Estimates, from a fitted model

# ML-estimated highest optical phonon frequency [cm⁻¹]; ML-estimated formation enthalpy [eV per atom]; ML-estimated volume modulus [GPa]
Sr₂SbRhI₃Cl 255, -1.44, 25
TiNiPb 231, -0.33, 120
NdGa₃(BiO₃)₄ 735, -1.90, 90
TiW₂O₁₀ 1080, -2.19, 53
Na₄S₇ 484, -0.77, 20
Tb2W2Se2S5 391, -1.37, 74
Gd2Tl3Sb2Te3As 196, -0.74, 35
Mo₅Te₈ 263, -0.31, 40
Rb2N2 1408, -0.13, 17
La₀.₈₉Y₁.₁₁Zr₂O₇ (Fd-3m) 785, -3.87, 160
Zn₀.₂₄Cd₀.₇₆O 409, -1.42, 150
Cd(HS)₂ 2685, -0.39, 19
ScN₆ 2363, 0.05, 31
MoNiP₂S₉ 656, -0.42, 22
Nb₄Pt₃S₁₆ (C2/m) 428, -0.79, 45
Na₂PdF₆ 607, -2.23, 33
Li₀.₉₈Fe₀.₇₃Mo₀.₂₇O₂ 728, -1.98, 110
CuSr₅Se₄Cl₄O₁₂ 850, -2.07, 46
Sr₂MgSb₂ 232, -1.03, 35
K₈Rb₂Re₃Cl₃₁ 377, -1.47, 13
Cs6CaLu3Ag3I20 166, -1.49, 15
AgTe₂I 161, -0.14, 25
FeCoSbC₈O₈ 1905, -0.69, 33
Sm₂MgO₄ 622, -3.57, 140